- Sr6Zr5Ge10Pb9O45 (space group P2): ML-r²SCAN shear modulus μ 55 GPa
- F-43m ZnS(110) on P63/mmc WSe2(0001), fit 2: ML-r2SCAN+rVV10 (remark: this method failed a lab check) work of separation per unit area 0.3 J/m2